Surrogate-model predictions

With estimated HSE06, we obtain for substitutional Li on the Hf sublattice next to N substituting for O in HfO2 in Pca21 (remark: shallow levels aren't counted) a transition level above valence band (+2/+1) of 1.73 eV.
Calculations on the Cl_C-Cu_i complex in 4H-SiC with estimated HSE06 (remark: shallow levels aren't counted) yield a +2/+1 charge-state transition energy above the VBM of 2.21 eV.